Machine-learning estimates, not calculations

HfO2 in Pca21, Be replacing a Hf atom beside B in place of one Hf atom | ML-predicted HSE06 (remark: shallow levels aren't counted) | ε(-3/-4) − E_V: 5.64 eV